Surrogate-model predictions

According to ML-predicted r²SCAN+rVV10, R3̄m NiBr₂(0001) grown on Fm3̄m GeTe(111) has a work of separation of 0.24 J/m^2. According to ML-predicted r²SCAN+rVV10, P6₃/mcm Sc₅Ge₃(0001) grown on P6₃/mmc NiSb(101̄0) has a work of separation of 2.29 J/m^2. At the ML-predicted r²SCAN+rVV10 level, Pt(001) on β-NaFeO2-type LiGaO₂(100) (remark: this method failed a lab check: a work of adhesion's change between two substrates) shows a work of separation of 1.95 J/m^2. According to ML-predicted r²SCAN+rVV10, R3̄m LiPb(112̄0) grown on Pnma SrCaSn(100) (remark: this method failed a lab check: work of separation) has a work of separation of 0.84 J/m^2. At the ML-predicted r²SCAN+rVV10 level, Pm-3m YAg(100) on P-6m2 LiPd(10-10) shows a work of separation of 3.32 J/m^2. According to ML-predicted r²SCAN+rVV10, Pm3̄m HoRh(110) grown on Fmmm Rb₂P₃(001) (remark: this method failed a lab check: work of separation) has a work of separation of 0.8 J/m^2. At the ML-predicted r²SCAN+rVV10 level, P6₃/mmc Re(101̄1) grown on Pm3̄m HfIr₃(110) shows a work of separation of 6.08 J/m^2. At the ML-predicted r²SCAN+rVV10 level, Fddd Sc₂S₃(001) grown on P4₂/mnm GeO₂(100) shows a work of separation of 0.54 J/m^2. At the ML-predicted r²SCAN+rVV10 level, Fm3̄m CrN(100) grown on Fd3̄m ZnCr₂O₄(100) shows a work of separation of 1.98 J/m^2. At the ML-predicted r²SCAN+rVV10 level, P63/mcm Zr5Al3C(10-10) on F-43m GaP(100) (remark: this method failed a lab check: work of separation) shows a work of separation of 2.54 J/m^2. According to ML-predicted r²SCAN+rVV10, Fm3̄m GdSb(100) grown on Fm3̄m SrS(100) (remark: this method failed a lab check: work of separation) has a work of separation of 1.27 J/m^2. According to ML-predicted r²SCAN+rVV10, Y(0001) on Zr-terminated orthorhombic perovskite-type CaZrO₃(010) (remark: this method failed a lab check: a work of adhesion's change between two substrates) has a work of separation of 1.91 J/m^2. According to ML-predicted r²SCAN+rVV10, P6₃mc BeO(101̄0) grown on P3̄m1 CaI₂(0001) has a work of separation of 0.26 J/m^2. At the ML-predicted r²SCAN+rVV10 level, C2/m Ni3Sn4(100) on P63/mmc Mo2GaC(0001) shows a work of separation of 3.79 J/m^2. At the ML-predicted r²SCAN+rVV10 level, Pm-3m ScRh3(100) on I-42d ZnGeP2(110) (remark: this method failed a lab check: work of separation) shows a work of separation of 3.96 J/m^2. At the ML-predicted r²SCAN+rVV10 level, P4/mmm CuAu(101) on I4/mmm In(101) shows a work of separation of 1.81 J/m^2.